ML-r2SCAN meta-GGA predicts that Cr<sub>4</sub>N<sub>5</sub> (I4/m) has a λ<sub>dip</sub> (reflectance) of 492 nm.